Approximate values from a learned model for real and hypothetical materials.

Calculations on the Hf₃Be–HfO₂ interface with ML-r2SCAN meta-GGA (remark: a learned potential made the glass; this method failed a lab check) yield a WF_eff of 3.50 eV. With ML-r2SCAN meta-GGA, we obtain for crystalline W3RuC4 on amorphous Al2O3 with 4.5 O/nm² between them (remark: a learned potential made the glass; this method failed a lab check) a WF_eff of 5.32 eV.